ML-r2SCAN with HSE06 band edges gives Cr(Al) in monoclinic Ca3AlN3 in P21/c, monoclinic (remark: further charges may be stable) an acceptor ionization energy (0/1-) of 2.9 eV.